Surrogate-model predictions

| Crystal | Method | Remark | Separation work [J/m2] |
|---|---|---|---|
| Ag2BaSnSe4(010) (I222)/Nd2O2Se(0001) (P-3m1) interface | estimated r2SCAN+rVV10 | - | 0.64 |
| Nb3Au(100) (Pm-3n)/Cu3Au(100) (Pm-3m) interface | estimated r2SCAN+rVV10 | - | 4 |
| P63/mmc Tc(0001) on Fm-3m GeTe(111) | estimated r2SCAN+rVV10 | this method failed a lab check: work of separation | 2.37 |
| Ni2In3(0001) (P-3m1)/HfB12(111) (Fm-3m) interface | estimated r2SCAN+rVV10 | - | 2.44 |